Approximate values from a learned model for possibly hypothetical materials (not simulated directly).

ML-r²SCAN gives orthorhombic KB<sub>5</sub>Ti<sub>2</sub>O<sub>12</sub> (Pbam) a r2SCAN-BTE orientationally averaged lattice thermal conductivity at room temperature in the isotopically pure limit of 2.8 W/m-K.